Estimates, from a fitted model

Each compound, then its ML-estimated modulus of compression [GPa]
ErPO3, 106
Al2.01SiO5.6F0.4H0.43, 165
B4Pd10Pt, 203
YAu3Si (space group No. 99), 120
SB2, 128
B0.52Fe0.48O2H, 84
Hf6Al6.02Pd0.98, 132
Zn3GeO4F2, 117
SrSCl1.2F2.8, 31.0
NaOs2S6 (space group No. 227), 73
Ta0.1Ti0.9B1.97 (space group No. 191), 253
Nd2Ru2Se7, 84
Al0.8811Ga0.0089S2 (space group No. 191), 32.1
Ti0.7Nb0.3B0.98, 223
Cs3Ga19CuS13, 34.2
Fe3O, 146
Tm3TlB, 76
Ga2GeO4, 64
ZrNi2P2 (space group No. 129), 175
V2Fe3Se8 (space group No. 164), 32.7
Hg3Pb, 35.7
Ni2Mo3C0.81N0.19, 322
Nd2PbO4, 82
Pt1.2Pd0.8Zr, 180